{"formula": "monoclinic Ag₂CdSiSe₂S₂", "sg": "C2, monoclinic", "case": "N_S", "xc": "ML-r2SCAN, against HSE06's band edges", "deepest defect transition level, from the nearer of the VBM and CBM [eV]": 0.5}
{"formula": "tetragonal Mo₃B₄O₁₅", "sg": "I4₁/amd, tetragonal", "case": "(112) face, from the bulk band edges", "xc": "ML-HSE", "electron affinity (EA) [eV]": 5.5}